Estimates for ideal, clean interfaces

{"compound": "cubic CuCl(100)/TiO₂(112) (I4₁/amd) interface", "method": "ML-estimated r²SCAN+rVV10", "work of separation [J/m²]": 0.8}